# Approximate values from a learned model

La$_7$HoP$_3$Se$_5$ in Cmcm, No. 63 by ML-r²SCAN+rVV10 => L* value 48
Cu5Se3 in P-3m1 by ML-r²SCAN+rVV10 => L* value 62
YZrBi in I4/mmm, No. 139 by ML-r2SCAN meta-GGA => L* value 70
WZn7 in Fm-3m by ML-r2SCAN meta-GGA => L* value 75
Hf$_3$Se$_4$ in C2/m, No. 12 by ML-r²SCAN+rVV10 => L* value 59
Mg$_4$Sn$_{12}$PdAu$_3$ in P2$_1$/m, No. 11 by ML-r2SCAN meta-GGA => L* value 88
VRu$_7$ in I4/mmm, No. 139 by ML-r2SCAN meta-GGA => L* value 89
Ba$_2$Y$_4$Zn$_5$Cu$_4$Ge$_7$ in P6$_3$/mmc, No. 194 by ML-r2SCAN meta-GGA => L* value 77
ZrFe$_{10}$Cu$_3$Sb$_{24}$N in I4/mmm, No. 139 by ML-r2SCAN meta-GGA => L* value 80
Zr$_4$Mn$_3$Ru in Pmmm, No. 47 by ML-r2SCAN meta-GGA => L* value 76
TiW$_5$Tc$_6$ in Immm, No. 71 by ML-r2SCAN meta-GGA => L* value 81
Y$_5$Ir$_2$Mn$_2$ in Cmce, No. 64 by ML-r2SCAN meta-GGA => L* value 77